Properties predicted by machine learning for possibly hypothetical materials (not simulated directly)

According to ML-r2SCAN, amorphous SiO2/HfO2 with an oxide layer of 50% Te and 50% V (remark: a learned potential made the glass; this method failed a lab check; the HfO2 is largely crystalline) has a threshold shift of -0.665 V.
According to ML-RPBE, a (10-10)-oriented surface of Ir10Sn3 [P63/m] has an adsorption energy of O by RPBE of 0.69 eV.
According to ML-r2SCAN, Ti6InC2N5 [Imm2] has a mean linear thermal expansion at 300 K of 7.6 ppm/K.
At the ML-r2SCAN+rVV10 with HSE06 band edges level, AgGaS2(103) covered by Ba4Sb2O(001) shows a valence offset (film less substrate) of 1.48 eV.
According to ML-r2SCAN, NaYSi2O6 [Imm2] has an electron effective mass of 0.51 m_e.
According to ML-r2SCAN+rVV10, Li3Zn2Ga3Se4S4 [P21/m] has a shear modulus of 20.6 GPa.
According to ML-r2SCAN+U, BaSn2RuF8 [I-42m] has an electron effective mass of 1.64 m_e.
According to ML-HSE06, Ba3GdTiS6 [R-3c] has a predicted band gap of 1.79 eV.
According to ML-r2SCAN, a (100)-oriented surface of Y2MgGeO6 [P21/c] has a surface energy of 1.57 J/m2.
According to ML-r2SCAN, the (011) surface of BaIrRh2 [Cmcm] has a work function of 2.98 eV.
According to ML-r2SCAN+rVV10, Cmcm VB(010) on R-3c InF3(0001) (remark: this method failed a lab check) has a work of separation of 2.43 J/m².
At the ML-r2SCAN level, TaUC [Cm] shows a shear modulus of 80 GPa.
At the ML-r2SCAN+rVV10 level, the Cu(110)/single-layer phosphorene contact shows a unrelaxed work of separation of 1.67 J/m².
At the ML-r2SCAN level, Ca2N2Br [C2/c] shows a hole mass of 3.2 m_e.
At the ML-HSE06 level, Ga on In's site in InAl4Sb5 [Imm2] (remark: further charges may be stable) shows a transition level above valence band (0/-1) of 1.55 eV.
At the ML-r2SCAN+rVV10 on a learned potential's paths level, chlorine diffusing interstitially in Ca5Sb3Cl [I4/mcm] (ion charge: -1, path: the easiest) shows a migration barrier of 0.62 eV.
According to an ML model of a dielectric-dependent hybrid + spin-orbit coupling, the β-Al1.5Ga0.5O3–β-Al0.5In0.25Ga1.25O3 heterointerface grown on β-Ga2O3(010) (remark: this method failed a lab check) has an electron barrier from the first layer into the second of -1.23 eV.
At the ML-r2SCAN+rVV10 level, the Ir(111)/single-layer MoSSe (S side down) contact shows a unrelaxed work of separation of 1.41 J/m².
At the ML-HSE06 + spin-orbit coupling level, the In0.6875Ga0.3125As0.75P0.25–GaAs heterointerface grown on GaAs(001) (remark: this method failed a lab check) shows an electron barrier from the first layer into the second of 0.39 eV.
At the ML-r2SCAN level, TmNi3Sn3 [I4/mmm] shows a formation energy of -0.35 eV/atom.
At the ML-r2SCAN+U level, BaAlCrTiO6 [F-43m] shows a hole mass of 4.2 m_e.
According to ML-r2SCAN, LaNiO [P42/mmc] has a shear modulus of 36.2 GPa.
According to ML-r2SCAN, amorphous nickel-yttrium-silicon-boron (53 at.% Ni, 31 at.% Y, 8 at.% Si and 8 at.% B) (remark: a learned potential made the glass; the modulus is about 15% above a fully relaxed glass's) has a Young's modulus of 77 GPa.
According to ML-r2SCAN, the Al–ZrO2 interface (remark: a learned potential made the glass) has a unrelaxed work of separation of 2.11 J/m².
At the ML-r2SCAN level, LiH3F4 [R-3c] shows a hole mass of 8.1 m_e.
At the ML-r2SCAN+rVV10 with HSE06 band edges level, the Ta2Se/single-layer h-BN contact (remark: this method failed a lab check) shows an electron barrier of 2.65 eV.
According to ML-r2SCAN, crystalline MoTi on amorphous ZrO2 with 2 O/nm² between them (remark: a learned potential made the glass; this method failed a lab check) has an effective work function of 3.69 eV.
At the ML-r2SCAN+rVV10 level, the ZrSiS/single-layer WSe2 contact shows a unrelaxed work of separation of 0.31 J/m².
According to ML-r2SCAN, AgNbS2 [P63/mmc] (remark: without LO-TO splitting) has a highest zone-center phonon of 443 cm-1.
At the ML-HSE06 level, La6PtTe5 [C2/m] shows a predicted band gap of 0.00 eV.
According to ML-r2SCAN with HSE06's shift, glassy Hf0.64La0.31P0.05O0.877N0.662 (remark: a learned potential made the glass; this method failed a lab check) has a predicted Tauc gap of 3.37 eV.
According to ML-r2SCAN, a Va(Pd) (q = 0) center in Pd7Zn3 [C2/m] (Pd-rich chemical potentials) has a formation energy of 1.04 eV.